# Surrogate-model predictions for possibly hypothetical materials (not calculations)

We ran ML-r2SCAN on ZrGa$_2$Pt [P4/mmm] and found that its E$_{coh}$ per atom is 5.02 eV atom⁻¹.
When Ta3RuAl2C [Fd-3m] is calculated with ML-r2SCAN, the E$_{coh}$ per atom is 7.10 eV atom⁻¹.
When ScSnO$_2$N [P6$_3$cm] is calculated with ML-r2SCAN, the E$_{coh}$ per atom is 5.63 eV atom⁻¹.
We ran ML-r2SCAN on Mn$_3$VS$_8$ [P6$_3$mc] and found that its E$_{coh}$ per atom is 4.01 eV atom⁻¹.
We ran ML-r²SCAN+rVV10 on VLaSe$_4$ [P2/m] and found that its E$_{coh}$ per atom is 4.61 eV atom⁻¹.
When Y$_2$Fe$_4$Ir$_{13}$ [R3m] is calculated with ML-r2SCAN, the E$_{coh}$ per atom is 6.62 eV atom⁻¹.
We ran ML-r²SCAN+rVV10 on BaRb2GeTe4 [I-42m, no. 121] and found that its E$_{coh}$ per atom is 3.33 eV atom⁻¹.
We ran ML-r2SCAN on Cs$_3$Rb$_3$MgH$_8$ [Fm$\bar{3}$m] and found that its E$_{coh}$ per atom is 1.92 eV atom⁻¹.
We ran ML-r2SCAN on NaLi$_2$Ti$_4$VFeO$_{11}$ [Cmme] and found that its E$_{coh}$ per atom is 5.97 eV atom⁻¹.
We ran ML-r2SCAN on MnTl$_2$Ga$_3$ [P$\bar{3}$m1] and found that its E$_{coh}$ per atom is 2.55 eV atom⁻¹.
We ran ML-r2SCAN on Ge$_3$Co [P4$_2$/n] and found that its E$_{coh}$ per atom is 3.96 eV atom⁻¹.
When NbMoGa$_4$ [P4/mmm] is calculated with ML-r2SCAN, the E$_{coh}$ per atom is 4.07 eV atom⁻¹.
When Nb$_3$Ru$_4$Ga [I4/mmm] is calculated with ML-r2SCAN, the E$_{coh}$ per atom is 6.37 eV atom⁻¹.
We ran ML-r2SCAN on MnVHg$_2$C [P3] and found that its E$_{coh}$ per atom is 3.41 eV atom⁻¹.
When BaMg2Ti2O7 [P-1] is calculated with ML-r2SCAN, the E$_{coh}$ per atom is 6.15 eV atom⁻¹.
When LaSb$_3$PtO$_8$ [Cm] is calculated with ML-r2SCAN, the E$_{coh}$ per atom is 4.85 eV atom⁻¹.